# Neural-network predictions for materials that may not exist (not first-principles results)

| crystal | symmetry | functional | result |
|---|---|---|---|
| Br2 Cu2 I1 Rb1 | P21/m | ML-r2SCAN+rVV10 | highest phonon frequency 188 cm-1 |
| As6 K3 O24 P1 V2 | Cc | ML-r2SCAN shifted to the HSE06 gap | refractive index at long wavelengths 1.8 |
| Al5 Ga4 In2 | P-1 | ML-r²SCAN | interband ε2 (1.25 eV) 68 |
| Pd4Se(001) on a TaSi2(10-11) substrate | - | ML-r2SCAN+rVV10 | contact potential 0.1 eV |